Machine-learning estimates, not calculations

surrogate HSE run on ordered Hf0.5Zr0.5O2 [Pc], Mg_Hf-B_Hf associate, an ordered alloy finished: binding energy (positive if they attract) (between neutral defects) = 1.63 eV
estimated HSE run on β-silicon nitride [P6_3/m], Sn_Si-Al_Si associate (remark: shallow levels aren't counted) finished: transition level above valence band (0/-1) = 0.68 eV
surrogate HSE run on β-Ga2O3 [C2/m], Ga on O's site next to a vacancy of Ga (remark: shallow levels aren't counted) finished: transition level below conduction band (+5/+4) = 3.56 eV
ML-estimated HSE run on germanium, Na_i-O_Ge associate finished: binding energy (positive if they attract) (Fermi level at the valence band's top) = 0.31 eV
estimated HSE run on 4H-SiC [P63mc], Ga on C's site next to O on C's site finished: binding energy (positive if they attract) (Fermi level at the valence band's top) = -0.08 eV
ML-estimated HSE run on c-boron nitride, H_i-Se_N associate finished: binding energy (positive if they attract) (between neutral defects) = 3.3 eV
ML-predicted HSE run on zinc telluride, W_Zn-Cl_Te associate finished: binding energy (positive if they attract) (Cl_Te(-1) + W_Zn(0) → Cl_Te–W_Zn(-1)) = 0.79 eV
ML-predicted HSE run on gallium arsenide, Mo_Ga-As_Ga associate finished: binding energy (positive if they attract) (Fermi level at mid-gap) = 0.29 eV
ML-predicted HSE run on diamond (carbon), Be_i-Si_C associate finished: binding energy (positive if they attract) (Fermi level at the valence band's top) = -0.11 eV
ML-estimated HSE run on m-zirconia, Be_i-Ge_Zr associate finished: binding energy (positive if they attract) (between neutral defects) = 2.97 eV
ML-estimated HSE run on o-hafnium oxide [Pca2_1], Na_Hf-F_O associate (remark: shallow levels aren't counted) finished: transition level above valence band (-2/-4) = 5.94 eV
ML-estimated HSE run on cubic yttrium oxide, K_i-Va_O associate finished: binding energy (positive if they attract) (Fermi level at mid-gap) = -0.33 eV
estimated HSE run on gallium antimonide, Si_Ga-Mo_Ga associate (remark: shallow levels aren't counted) finished: transition level above valence band (+2/+1) = 0.16 eV
ML-predicted HSE run on θ-alumina [C2/m], Te_O-Nb_Al associate finished: binding energy (positive if they attract) (Fermi level at mid-gap) = 0.63 eV
ML-predicted HSE run on rutile germanium dioxide, N_O-Mg_Ge associate finished: binding energy (positive if they attract) (Fermi level at the conduction band's bottom) = -1.45 eV
surrogate HSE run on indium phosphide, Ga_P-Ca_In associate (remark: shallow levels aren't counted) finished: transition level above valence band (+3/+1) = 0.36 eV
ML-HSE run on gallium phosphide, Li_i-Cl_i associate finished: binding energy (positive if they attract) (Fermi level at mid-gap) = 0.69 eV
surrogate HSE run on alpha-quartz silica, F_i-Cu_i associate (remark: shallow levels aren't counted) finished: transition level above valence band (0/-2) = 6.74 eV
surrogate HSE run on zircon-type hafnium silicate, P_Si-As_Si associate (remark: shallow levels aren't counted) finished: transition level above valence band (-2/-4) = 6.71 eV
surrogate HSE run on diamond cubic Si [Fd-3m], In on Si's site next to interstitial vanadium (V, which isn't a vacancy) finished: binding energy (positive if they attract) (between neutral defects) = 1.54 eV
ML-estimated HSE run on hexagonal lanthanum oxide, Va_La-Ti_La associate (remark: shallow levels aren't counted) finished: transition level above valence band (+1/0) = 0.93 eV
ML-estimated HSE run on ordered zinc blende In0.5Ga0.5As, As-vacancy-assisted migration of As-site Se, 2- charge state finished: migration barrier = 2.7 eV
surrogate HSE run on IGZO [P2/m], La_Zn-Br_O associate, an ordered alloy finished: binding energy (positive if they attract) (Br_O(+1) + La_Zn(+1) → Br_O–La_Zn(+2)) = -0.26 eV
ML-estimated HSE run on aluminum nitride, Sn_Al-Be_Al associate (remark: shallow levels aren't counted) finished: transition level above valence band (0/-2) = 4.96 eV
estimated HSE run on WSe2 [P63/mmc], Ti migration by the interstitial mechanism, bulk 2H, charge +1 finished: migration barrier = 1.63 eV
ML-HSE run on zircon (ZrSiO4), C_Zr-Al_Si associate finished: binding energy (positive if they attract) (Al_Si(-1) + C_Zr(+1) → Al_Si–C_Zr(0)) = 1.12 eV
surrogate HSE run on anatase titanium dioxide, C_i-La_Ti associate (remark: shallow levels aren't counted) finished: transition level above valence band (+4/+3) = 0.6 eV
ML-HSE run on magnesium oxide, Mg-vacancy-assisted migration of Mg-site Cu, 3- charge state finished: migration barrier = 1.77 eV
ML-estimated HSE run on gallium nitride, O_i-S_N associate finished: binding energy (positive if they attract) (S_N(+1) + O_i(-2) → S_N–O_i(-1)) = 1.19 eV
ML-estimated r²SCAN run on BeO [P63mc], vanadium migration by the interstitial mechanism, wurtzite, charge +1 finished: migration barrier = 1.85 eV
ML-r²SCAN run on bixbyite indium oxide, interstitial Ba (Ba_i) diffusion, 2+ charge state finished: migration barrier = 1.99 eV
ML-HSE run on zinc blende Si0.5Ge0.5, In_Si-Be_Ge associate, an ordered alloy (remark: shallow levels aren't counted) finished: transition level above valence band (-1/-2) = 0.26 eV